Estimated by a model fitted to DFT

{"formula": "orthorhombic TiSi (110) deposited on t-HfO2 (100)", "xc": "estimated r²SCAN+rVV10", "remark": "this method failed a lab check: work of separation", "work of separation [J/m²]": 1.65}
{"formula": "I4/mcm CuAl2(110) on Pm-3m TiRe(100)", "xc": "estimated r²SCAN+rVV10", "work of separation [J/m²]": 5.05}
{"formula": "cubic La (111) deposited on cubic HfO2 (111)", "xc": "estimated r²SCAN+rVV10", "remark": "this method failed a lab check: work of separation", "work of separation [J/m²]": 1.65}
{"formula": "P-31m CaSb2O6(11-20) on P63mc BeO(10-10)", "xc": "estimated r²SCAN+rVV10", "work of separation [J/m²]": 1.56}